- Tl(0001) on W2B(101) (CuAl2 structure): ML-r²SCAN+rVV10 (remark: this method failed a lab check) work of separation 2.15 J/m²
- Be(0001) on Pt2Si(112) (ThH2 structure): ML-r²SCAN+rVV10 (remark: this method failed a lab check) work of separation 3.07 J/m²